Machine-learned estimates follow: all values approximate what the named method would give, and none is a calculation or measurement. Some random noise has been added.

As for one S atom in place of a host O atom next to the H_O substitutional defect in rutile TiO2, the defect-pair binding energy (all species neutral, positive for attraction) with surrogate HSE06 comes out at 0.1 eV.
For the first-neighbour pair formed by the Sb-on-S substitution and an interstitial Au atom in ZnS, we find the surrogate HSE06 defect-pair binding energy (all species neutral, positive for attraction) to be about 1.4 eV.
Q: What is the surrogate HSE06 neutral-pair binding energy for the first-neighbour pair formed by an extra N atom between lattice sites and Ti at an interstitial site in orthorhombic Si2N2O? A: about 5.8 eV.
The table lists the surrogate HSE06 pairwise binding energy for wurtzite AlN with the Pd interstitial sitting right next to Hf at an interstitial site (remark: all defects neutral) as 2.1 eV.
Checked the surrogate HSE06 binding energy (drop in energy from two distant neutral defects to one neutral pair) for substitutional Mg on the Si site next to one Te atom in place of a host C atom in SiC (P63mc) and got about 4.29 eV.
For an extra Ti atom between lattice sites and one Pt atom in an interstitial position in adjacent positions in the 3C-SiC lattice, the binding energy (neutral pair relative to its separate neutral parts, positive if bound) expected from surrogate HSE06 is 2.6 eV.
